According to ML-r2SCAN+rVV10, amorphous 74.3WO3–19.8Nb2O5–6SiO2 (mol%) (remark: a learned potential made the glass) has a density of 4.68 g/cm³. At the ML-r2SCAN meta-GGA level, Fe2Mn10Ta2W [No. 4] shows a shear modulus of 95 GPa. At the ML-r2SCAN meta-GGA level, a neutral vacant Ge site (Va_Ge) in GeO16Si7 [No. 152] (Ge-rich regime) shows a formation energy of 11.21 eV. According to ML-r2SCAN meta-GGA, BaCaGa4O8 [Imm2] has a mean lattice thermal conductivity with one isotope of each element at 300 K by the Boltzmann equation in r2SCAN of 2.71 W/(m K). According to an ML model of a dielectric-dependent hybrid with spin–orbit coupling, PbZr0.5Ti0.5O3/CaSnO3 on Ba0.5Pb0.5TiO3(001) (remark: this method failed a lab check) has an electron barrier from the first layer into the second of 0.10 eV. At the ML-r2SCAN and r2SCAN+rVV10 level, CuEr2RbS4 [No. 156] shows a static dielectric constant of 12.5. According to ML-r2SCAN meta-GGA, Al3O3Se [No. 148] has a shear modulus of 60 GPa. According to ML-r2SCAN meta-GGA, B2NaO6SrY [No. 148] has a hole mass of 2.66 m_e.